Estimates, from a fitted model

Columns: ML-estimated ionisation potential [electron-volts]; ML-estimated static dielectric constant; ML-estimated ΔH_f [eV/atom]; ML-estimated bandgap [eV]
Ba$_{0.05}$Sr$_{0.95}$I$_{2}$ = 6.8 7.8 -1.96 5.4
Ba$_{4}$Zn$_{4}$CdSb$_{4}$P$_{2}$ = 3.9 20.6 -0.76 0.45
Zn0.77Sn1.23N2 (P63mc) = 5.7 14.1 -0.08 1.4
Te0.92S0.08 = 5.3 40.1 0.00 0.49
Ga$_{1.99}$Sb$_{0.01}$Se$_{3}$ = 6.3 10.7 -0.83 2.2
Ce$_{2}$K$_{3}$CsTe$_{5}$ = 4.0 9.3 -1.51 1.8
trichlorine nitride (NCl$_{3}$) = 8.1 3.88 0.09 3.7
Zn$_{0.8}$Sn$_{1.2}$N$_{2}$ = 5.8 14.2 -0.09 1.4